Estimates, from a fitted model

Columns: ML-estimated band gap [electron volts]; ML-estimated bulk modulus [GPa]
Pd$_4$S$_3$O (P$\bar{4}$m2): 0.9, 123
In$_2$SiAg$_2$S$_6$: 2.4, 39.9
ZnB2Se4: 3.1, 66
CdH$_4$Br$_2$O$_2$: 4.7, 20.8
Zn2.92Mg0.08N2: 1.5, 146
Be2GeSiP4: 1.8, 98
SiHg$_2$S$_4$ (I$\bar{4}$): 2.5, 43.9
Na$_2$BrNO$_3$ (P2$_1$2$_1$2$_1$): 4.2, 21.4